These calculated values have been blurred a little, so none is exact.

In approximate r2SCAN (Ansatz, unrelaxed), the electron injection barrier shift associated with As_Si at the a-Ti<sub>0.62</sub>(Si,Ge)0.38/Si<sub>0.5</sub>Ge<sub>0.5</sub> contact (sample 1, plane 4, site 1, neighbours: 2 Ge, 2 Si) is about -0.86 eV.
Approximate r2SCAN (VASP, unrelaxed, k points: 2) electron injection barrier shift for interstitial P in the amorphous film of an a-Ti<sub>0.50</sub>Si<sub>0.50</sub>/Si contact (site 2, 3 Ti and 5 Si neighbors, sample 23): about 0.11 eV.
In approximate HSE06+SOC, the electron injection barrier shift associated with B in a void of the film (site 1, with no as neighbours) at a contact of amorphous Ti0.50(Si,Ge)0.50 on Si0.5Ge0.5, wide sample 8 is -0.11 eV.
Applied to Sb for Si in plane 5 (site 3, with 4 Si as neighbours) at a contact of amorphous Ni0.50Si0.50 on Si, sample 4, approximate HSE06 (VASP, unrelaxed) gives the electron injection barrier shift as -1.5 eV.
